Output of a DFT surrogate for known or invented materials (not simulated directly)

Formula	Space group	System	Method	Remark	Result
LaIrIn	Pnma, orthorhombic	-	ML-DFT (r2SCAN)	-	predicted band gap 0.00 eV
Ta3Zn5MoPd3Au3	P1, triclinic	-	ML-DFT (r2SCAN)	-	formation energy -0.22 eV per atom
Te76Si13Sb11 glass	-	-	ML-r²SCAN+D3	a learned potential made the glass	formation energy 0.05 eV/atom
RaFeSi4O10	P21	-	ML-hybrid DFT (HSE06)	-	predicted band gap 3.77 eV
KB(SO4)2	C2/m	-	ML-r²SCAN+rVV10	-	predicted band gap 7.08 eV
LiCrSiO4	P4122, tetragonal	temperature: 300 K	ML-r²SCAN+U	-	isotopically pure lattice thermal conductivity 29.4 W/(m K)
NbTeF2	C2/m	-	ML-r²SCAN+rVV10	-	shear modulus 18.2 GPa
joséite-A (Bi4TeS2)	-	-	ML-r²SCAN+D4	-	shear modulus 17.6 GPa
crystalline Hf3Cr/a-Al2O3 interface, interfacial oxygen 7 nm⁻²	-	-	ML-DFT (r2SCAN)	a learned potential made the glass	unrelaxed work of separation 2.59 J/m²
Zn0.625Cd0.375S0.375Te0.625/In0.5Al0.5As on GaAs0.75Sb0.25(001)	-	-	ML-HSE06 with spin–orbit coupling	this method failed a lab check	electron barrier from the first layer into the second -0.04 eV
Zr2Rh2GaBi	I-42d, tetragonal	-	ML-hybrid DFT (HSE06)	-	predicted band gap 1.19 eV
ordered In0.75Al0.25Sb	P-43m, cubic	As at the Sb position, growth conditions giving the lowest defect formation energy	ML-r²SCAN+rVV10 with HSE06 band edges	further charges may be stable	formation energy with Fermi level in mid gap 0.13 eV